Surrogate-model predictions

Fm-3m Rh2P(111) on Fd-3m LuRh2(111) by ML-estimated r2SCAN+rVV10 -> work of separation per unit area 3.45 J/m²
I41/a ZrGeO4(001) on F-43m BAs(100) by ML-estimated r2SCAN+rVV10 -> work of separation per unit area 1.16 J/m²
Im-3m Mo(110) on Pnnm CaBr2(110) by ML-estimated r2SCAN+rVV10 (remark: this method failed a lab check: work of separation) -> work of separation per unit area 0.64 J/m²
cubic LaPt2 (110) grown on hexagonal Ta4AlC3 (0001) by ML-estimated r2SCAN+rVV10 -> work of separation per unit area 3.86 J/m²
tetragonal niobium phosphide (101) grown on post-perovskite CaPtO3 (001) by ML-estimated r2SCAN+rVV10 (remark: this method failed a lab check: work of separation) -> work of separation per unit area 1.66 J/m²
fcc actinium (111) grown on 4H silicon carbide (0001)A by ML-estimated r2SCAN+rVV10 (remark: this method failed a lab check: work of separation) -> work of separation per unit area 3.31 J/m²
P-3m1 ZrTe2(0001) on P63mc CdBr2(0001) [4H polytype] by ML-estimated r2SCAN+rVV10 (remark: this method failed a lab check: work of separation) -> work of separation per unit area 0.25 J/m²
Pm-3m NiAl(110) on I41/amd ThSiO4(100) by ML-estimated r2SCAN+rVV10 (remark: this method failed a lab check: work of separation) -> work of separation per unit area 1.02 J/m²
Pnma NaMgF3(010) on Fm-3m CaO(100) by ML-estimated r2SCAN+rVV10 -> work of separation per unit area 0.7 J/m²
CsCl-type LiTl (110) grown on cubic trimolybdenum silicide (110) by ML-estimated r2SCAN+rVV10 -> work of separation per unit area 2.56 J/m²
Au(001) on B-ended VB2(0001) (aluminium diboride structure) by ML-estimated r2SCAN+rVV10 (remark: this method has passed no lab check, and failed one on pairs that react) -> interface separation energy 2.58 J/m²
cubic Cu3Au (111) grown on α-B6O (10-11) by ML-estimated r2SCAN+rVV10 (remark: this method failed a lab check: work of separation) -> work of separation per unit area 2.84 J/m²
Fd-3m Si(110) on Pnma Ca3SiO(001) by ML-estimated r2SCAN+rVV10 -> work of separation per unit area 1.96 J/m²
C15 YNi2 (100) grown on trigonal MgBe2N2 (0001) by ML-estimated r2SCAN+rVV10 (remark: this method failed a lab check: work of separation) -> work of separation per unit area 1.62 J/m²
rhodium (111)–gallium nitride (10−10) interface by ML-estimated r2SCAN+rVV10 (remark: this method failed its lab check) -> interface separation energy 2.52 J/m²
tetragonal MnIr (112) grown on tetragonal TiGa3 (112) by ML-estimated r2SCAN+rVV10 -> work of separation per unit area 3.64 J/m²